Machine-learning estimates, not calculations

ML-estimated HSE06 predicts that Al on Hf's site next to a vacancy of Hf in monoclinic HfO2 (P21/c) (remark: shallow levels aren't counted) has a (-/3-) CTL above the VBM of 2.05 eV.
surrogate HSE06 gives the zinc-iron pair (Zn_Al–Fe_Al) in sapphire (Al2O3) (remark: shallow levels aren't counted) a (2-/3-) CTL above the VBM of 7.93 eV.